# Neural-network predictions (not first-principles results)

## LuNbO4 in C2/c, Mg-for-Lu substitution, Δμ at the growth limit of lowest defect ΔHf
ML-r2SCAN with HSE06 band edges results
remark: further charges may be stable
defect formation energy at the valence band maximum (q = +1): 1.7 eV

## K4Li4Pr4Nb3AsO20 in P4/nmm
ML-DFT (r2SCAN) results
Debye temperature θD: 479 K

## Sr6Ru3N14 in P3
ML-PBEsol+U results
abs(dh): 4.1 pC/N

## SrScCo2 in P4/mmm
ML-DFT (r2SCAN) results
product of electrical resistivity ρ and carrier mean free path λ: 22 ×10⁻¹⁶ Ω m²

## V6CrRu5 in Immm
ML-DFT (r2SCAN) results
elastic stiffness C33: 372 GPa

## RuMgGe2 in Pnma
ML-DFT (r2SCAN) results
spin polarization at EF: 8 %

## SnSe in Cm
ML-r2SCAN+rVV10 and r2SCAN results
highest LO frequency of the IR-active modes: 194 cm^-1

## Hf2Ti4Al3C3 in C2/c
ML-DFT (r2SCAN) results
estimated E_gap with SO coupling: 0.0 eV

## NaZnMoO4(OH) in P-1
ML-DFT (r2SCAN) results
sum of IR intensities: 6045 km/mol

## HfSiS4 in C2/m
ML-r2SCAN and r2SCAN+rVV10 results
ionic dielectric constant ε_ion: 6

## C18H22N2S10 in P-1
ML-r2SCAN+rVV10 results
VB1–VB2 splitting: 0.15 eV

## K2NiO4 in I4/mmm
ML-r2SCAN+U results
highest magnetic moment on any atom: 0.8 Bohr magnetons

## CaBiO3 in C2/c
ML-DFT (r2SCAN) results
average elastic wave velocity vm: 3.1 km/s

## KGaBi6Pb2 in P6/mmm
ML-DFT (r2SCAN) results
Young's modulus E: 23 GPa

## Zr5Ge3 in P63/mcm
ML-DFT (r2SCAN) results
zero-point vibrational energy: 32 meV/atom

## Y12Cu6In in Im-3
ML-DFT (r2SCAN) results
wavelength of the reflectance dip: 544 nm

## ZrRh2Zn2 in P4/mbm
ML-DFT (r2SCAN) results
bulk modulus under hydrostatic loading: 169 GPa

## Al0.0625Ga0.9375As0.625P0.375/Al0.875In0.125Sb (substrate: GaAs(001))
ML-HSE06 + SOC results
estimated bandgap of In0.125Al0.875Sb: 0.64 eV

## Rb4Th2CuAg7S10 in Pm
ML-hybrid DFT (HSE06) results
crystal density: 5.3 g/cc

## Rb3Sm(BO3)2 in Pnnm
ML-DFT (r2SCAN) results
m*h,∥c: 7 m_e

## LaMg3N3 in Pnma
ML-r2SCAN+rVV10 shifted to the HSE06 gap results
optical absorption coefficient for vertical transitions at a wavelength of 589 nm: 0 per μm

## Ca2Cr3Co2TeRhC6 in I-4m2
ML-DFT (r2SCAN) results
relative change in magnetic moment per unit volumetric strain, (dM/M)/(dV/V): 2.1

## LaInN2 in R-3c
ML-DFT (r2SCAN) results
hole effective mass in the ab plane: 1.0 m_e

## Ca2Au2Te in Immm
ML-DFT (r2SCAN) results
reflectance at 633 nm: 45 %